Approximate values from a learned model for possibly hypothetical materials (not calculations):

1. ZrSc8InN6 in C2, (110) surface: ML-r²SCAN+rVV10 surface energy σ 1.80 J/m2
2. U4Zr5C9 in R3m: ML-r2SCAN incompressibility 187 GPa
3. RbOH in P21/c, (10-1) surface, from the bulk band edges: ML-HSE06 valence band maximum below the vacuum level 4.81 eV
4. Rb2CrF6 in Fm-3m: ML-r²SCAN+U effective mass of holes 21.7 m_e
5. Hf2Ta6Fe3Te19 in Pm: ML-r²SCAN+rVV10 free-carrier plasma frequency 1.17 eV
6. Ge4Sb2Pb2S13 in P1: ML-r2SCAN effective mass of holes 2.32 m_e
7. GaAs0.25Sb0.75/In0.875Al0.125As heterojunction on InP(001): ML-HSE06+SOC (remark: this method failed a lab check) valence band offset E_v(first layer) − E_v(second layer) 0.59 eV
8. CsCaInS3 in C2/c, v_{Cs} migration, ion charge: 1, path: the easiest: ML-HSE06 on a learned potential's paths activation energy for migration 0.59 eV
9. Hf8Ta3CrGa2C8 in C2/m: ML-r2SCAN incompressibility 197 GPa
10. NaPO3NH3 in R-3, (01-12) surface, from the bulk band edges: ML-HSE06 valence band maximum below the vacuum level 7.24 eV
11. AlSb (110) (F-43m) deposited on Th3P4 (100) (I-43d): ML-r²SCAN+rVV10 (remark: this method failed a lab check) work of separation 1.05 J/m2
12. La5GaSe8 in P-3: ML-r2SCAN κ_L (avg., isotopically pure, 300 K, r2SCAN-BTE) 0.64 W/m·K
13. Zr in Ta at 600 K: ML-r2SCAN grain boundary segregation free energy -0.53 eV
14. InP/MgS0.5Se0.25Te0.25 heterojunction on InP(001): ML-HSE06+SOC (remark: this method failed a lab check) conduction band offset E_c(second layer) − E_c(first layer) 0.89 eV
15. Cs2Cr4O13 in P21/c: ML-r²SCAN+U G-modulus 7.3 GPa
16. CaZr(SO4)3 in R3c: ML-r2SCAN E_form -2.19 eV/atom
17. CaY2Zn in P4mm: ML-PBEsol resistivity ρ at 300 K 63 μΩ-cm
18. TaPd3 on Si (100): ML-r2SCAN interfacial energy γ 0.09 J/m2
19. Y4MgZnCo4 in Pmm2, (110) surface: ML-r2SCAN work function 3.23 eV
20. CuV3O8 in P-1: ML-PBEsol+U low-frequency dielectric constant 16.8
21. In0.5Al0.1875Ga0.3125As/In0.8125Al0.0625Ga0.125As on InP(001): ML-HSE06+SOC (remark: this method failed a lab check) valence band offset E_v(first layer) − E_v(second layer) -0.16 eV
22. LiTaNiGe in R-3: ML-r2SCAN effective mass of holes 0.93 m_e
23. Cs3La2I6Br3 in Pmm2: ML-r²SCAN+U+rVV10 E_form -1.92 eV/atom
24. Sn2Ge2O7 in C2: ML-HSE06 predicted E_g 2.95 eV